ML estimates (not simulated directly):

1. orthorhombic Y-Mn-Al compound YMn2Al10 [No. 63]: ML-DFT-r2SCAN bulk modulus −V(∂P/∂V) 87 GPa
2. RhSb$_2$S$_4$ [C2/m, monoclinic]: ML-r²SCAN+rVV10 bulk modulus −V(∂P/∂V) 29 GPa
3. Cs4Rb2AuBr5 [P2/m]: ML-r²SCAN+rVV10 bulk modulus −V(∂P/∂V) 13 GPa
4. Ca$_7$ScAg$_2$Rh$_2$ [Amm2, orthorhombic]: ML-DFT-r2SCAN bulk modulus −V(∂P/∂V) 35 GPa
5. Na4Li3ZnAs3 [C2/c]: ML-DFT-r2SCAN bulk modulus −V(∂P/∂V) 34 GPa
6. CuIrTiS4 [Imm2]: ML-DFT-r2SCAN bulk modulus −V(∂P/∂V) 110 GPa
7. Hf3Zn3N [Fd-3m]: ML-DFT-r2SCAN bulk modulus −V(∂P/∂V) 152 GPa
8. Tm$_6$B$_2$Ru$_{31}$ [C2/m, monoclinic]: ML-DFT-r2SCAN bulk modulus −V(∂P/∂V) 229 GPa